Machine-learning estimates, not calculations

When a Tm (0001) [P63/mmc]/Ti2InN (10-10) [P63/mmc] stack is calculated with ML-r2SCAN+rVV10, the work per unit area to separate the interface into two free surfaces is 2.38 J/m².
When a V2GaC (0001) [P63/mmc]/ZnGa2S4 (100) [I-4] stack is calculated with ML-r2SCAN+rVV10 (remark: this method failed a lab check: work of separation), the work per unit area to separate the interface into two free surfaces is 2.71 J/m².